Rough figures, taken from calculations and perturbed at random

| formula | space group | system | method | remark | result |
|---|---|---|---|---|---|
| wurtzite gallium mononitride | - | B_Ga–Cd_Ga | approximate hybrid DFT (HSE06) | - | binding energy (positive if they attract) (B_Ga(+1) + Cd_Ga(0) → B_Ga–Cd_Ga(+1)) 0.46 eV |
| rutile TiO2 | P42/mnm | F on O's site next to a vacancy of O | approximate hybrid DFT (HSE06) | sensitive to the host's soft mode | transition level above valence band (+1/0) 3.15 eV |
| alpha-Al2O3 | R-3c | F on O's site next to F on O's site | approximate hybrid DFT (HSE06) | - | binding energy (positive if they attract) (Fermi level at mid-gap) -0.17 eV |
| hexagonal lanthanum sesquioxide | #164 | V_O–H_i | approximate hybrid DFT (HSE06) | the atom fills the vacancy | transition level above valence band (+1/-2) 4.82 eV |
| WSe2 | P63/mmc | P migration by the interstitial mechanism, bulk 2H, charge 0, unpaired electrons: 1 | approximate hybrid DFT (HSE06) | - | migration barrier (within the (0 0 1) plane) 1.52 eV |
| rutile GeO2 | P42/mnm | F on O's site next to interstitial H | approximate hybrid DFT (HSE06) | - | binding energy (positive if they attract) (between neutral defects) -0.38 eV |
| monoclinic hafnium(IV) oxide | - | C_O–Cu_i | approximate hybrid DFT (HSE06) | the host may rearrange around C_O–Cu_i(-3); a level of C_O–Cu_i may be missing | transition level above valence band (-1/-3) 5.49 eV |
| beta-trisilicon tetranitride | #176 | Mg_Si–Mg_Si | approximate hybrid DFT (HSE06) | the host may rearrange around Mg_Si–Mg_Si(0); the host may rearrange around Mg_Si–Mg_Si(-1) | transition level above valence band (0/-1) 0.76 eV |
| fcc aluminium | - | Al-vacancy-assisted migration of Al-site Ge | approximate DFT (r2SCAN) | - | migration barrier (in all three dimensions) 0.53 eV |
| 4H-carborundum | - | P_C–Si_C | approximate hybrid DFT (HSE06) | - | binding energy (positive if they attract) (between neutral defects) 0.12 eV |
| CuAu-I ordered InGaAs2 | P-4m2 | Be on Ga's site next to a vacancy of As, an ordered alloy | approximate hybrid DFT (HSE06) | - | binding energy (positive if they attract) (Be_Ga(-1) + v_As(+1) → Be_Ga–v_As(0)) 0.51 eV |
| monoclinic zirconium(IV) oxide | #14 | La_Zr–N_O | approximate hybrid DFT (HSE06) | the host may rearrange around La_Zr–N_O(+5); La_Zr–N_O(+5) may not be converged; the host may rearrange around La_Zr–N_O(+4) | transition level above valence band (+5/+4) 1.08 eV |
| zinc-blende gallium monoarsenide | #216 | N_As–Sn_Ga | approximate hybrid DFT (HSE06) | - | transition level above valence band (+1/0) 1.34 eV |
| zinc-blende indium monophosphide | - | O_P–Sn_In | approximate hybrid DFT (HSE06) | - | binding energy (positive if they attract) (O_P(0) + Sn_In(+1) + e⁻ → O_P–Sn_In(0)) 1.51 eV |
| AlN | P63mc | O migration by the interstitial mechanism, wurtzite, charge 0 | approximate DFT (r2SCAN) | - | migration barrier (in all three dimensions) 1.77 eV |
| diamond-cubic Ge | Fd-3m | N on Ge's site next to interstitial F | approximate hybrid DFT (HSE06) | - | binding energy (positive if they attract) (Fermi level at mid-gap) 1.38 eV |
| beta-gallium sesquioxide | - | N_O–N_O | approximate hybrid DFT (HSE06) | - | binding energy (positive if they attract) (Fermi level at the host's own trapped hole's level) -1.49 eV |
| wurtzite BeO | P63mc | vacancy of O next to interstitial H | approximate hybrid DFT (HSE06) | the atom fills the vacancy | transition level above valence band (+1/-1) 7.54 eV |
| bixbyite scandium sesquioxide | - | F_O–Mg_Sc | approximate hybrid DFT (HSE06) | - | binding energy (positive if they attract) (F_O(+1) + Mg_Sc(-1) → F_O–Mg_Sc(0)) 0.79 eV |
| cubic yttrium sesquioxide | - | Ca_Y–Ca_Y | approximate hybrid DFT (HSE06) | - | binding energy (positive if they attract) (between neutral defects) 0.91 eV |
| HfSiO4 | I41/amd | B on Si's site next to Ti on Hf's site | approximate hybrid DFT (HSE06) | the host may rearrange around B_Si–Ti_Hf(+1); the host may rearrange around B_Si–Ti_Hf(+2) | transition level above valence band (+2/+1) 0.12 eV |
| bixbyite diindium trioxide | #206 | Al_In–Hf_In | approximate hybrid DFT (HSE06) | - | binding energy (positive if they attract) (between neutral defects) -0.06 eV |
| disilicon dinitride oxide (Si2N2O) | #36 | F_O–V_Si | approximate hybrid DFT (HSE06) | the host may rearrange around F_O–v_Si(0) | transition level above valence band (0/-1) 3.11 eV |
| alpha-quartz SiO2 | P3221 | B on Si's site next to interstitial F | approximate hybrid DFT (HSE06) | B_Si–F_i(-2) is lower with its parts further apart; B_Si–F_i can rearrange into a lower defect; F_i can rearrange into a lower defect | binding energy (positive if they attract) (B_Si(-1) + F_i(-1) → B_Si–F_i(-2)) -1.51 eV |